Machine-learning estimates, not calculations

Within ML-predicted r²SCAN+rVV10, Al(111) on top of NbB(111) (remark: this method has passed no lab check, and failed one on pairs that react) is found to have an interfacial cleavage energy of 3.3 J/m^2.
Within ML-predicted r²SCAN+rVV10, ScPt₃(100) [Pm3̄m] on a SrTiO₃(110) [Pm3̄m] substrate (remark: this method failed a lab check: work of separation) is found to have a work of separation (WoS) of 1.7 J/m^2.